Surrogate-model predictions

According to ML-predicted HSE06, the Sb–N complex (Sb_Ge–N_i) in zinc-blende Si0.5Ge0.5 (ordered alloy structure) (remark: shallow levels aren't counted) has a transition level above valence band (+1/0) of 0.13 eV.